# Neural-network predictions for known or invented materials

Ca$_{4}$As$_{2}$O(001)/Sr$_{2}$In$_{2}$O$_{5}$(100) by ML-r2SCAN+rVV10 with HSE06 band edges → valence offset (film less substrate) 1.05 eV
Mg$_{2}$SiO$_{4}$(101)/BiOI(001) by ML-r2SCAN+rVV10 with HSE06 band edges → valence offset (film less substrate) 0.47 eV
Fm-3m ThO2(110) on Fm-3m BaF2(110) by ML-r2SCAN+rVV10 with HSE06 band edges → valence offset (film less substrate) 2.98 eV
GaAs(110)/RbNdSe$_{2}$(0001) by ML-r2SCAN+rVV10 with HSE06 band edges (remark: 4f levels left out) → valence offset (film less substrate) -1.06 eV